Estimates, from a fitted model

Table. ML-estimated bandgap [electronvolts].
V4Li2BaO12 is 2.71
InGaBaO4 is 3.57
PtNb6Eu2Sr4O23 is 3.01
hexagonal Zn0.9Cd0.1Se (P6_3mc) is 2.54
rhombohedral Y0.2Ga1.8O3 (R-3c) is 5.05
SrTa2Ga2Te9 is 0.51
Ce0.7Tb0.3H3C3O6 is 3.81
TiB0.94Er0.06Se3 is 0.78
Na2.97Ag0.03CuO3 is 1.49
AlSrHS3 is 4.27
Cd0.21SeZn0.79 is 2.35
Mg2SiNi4S8 is 1.39
LiIn3Ga2Se6 is 1.63
Al0.25B0.75N is 6.07
EuLiCs2Br6 is 2.58
La1.2Bi0.8O3 is 2.97
PrGa3O6 is 4.34
rhombohedral Ge2TeO (R3m) is 0.93
Bi2Te0.2S2.8 is 0.95
Li0.3La0.7TiO3 is 3.61
CdRb2Br4 is 4.14
Mg1.96Cd0.04Si is 0.84
Mg4OBr6 is 6.12
Ba3O6SiZn is 4.96
PbIn1.5O4.5Te10 is 1.12
Y2Se0.6S2.4 is 2.75
Zn2.9Cd0.1Sb2 is 0.54
Zn3Gd2(PS4)4 is 3.09
tetragonal RbLa0.92Bi0.08Ta2O7 (P4/mmm) is 3.67
Pd2Bi2Sr11O18 is 1.73
Cs2SnI0.3Cl5.7 is 3.90
CaZnTe0.75S0.25O is 2.49